Predictions of a model fitted to DFT for possibly hypothetical materials.

amorphous Ni32Ta27Hf22Si19 oxide by ML-r2SCAN with HSE06's shift (remark: a learned potential made the glass; this method failed a lab check) -> predicted Tauc gap 4.87 eV
Y17Zr6TiO36 (space group P1), Y vacancy by ML-HSE06 (remark: further charges may be stable) -> (0/−) CTL above the VBM 0.58 eV
V2Pt9Zn (space group P4/mmm) by ML-r2SCAN -> bulk elastic modulus 251 GPa
Sb solute in Ru at 800 K by ML-r2SCAN -> free energy change per solute atom on segregation from the bulk to grain boundaries -0.76 eV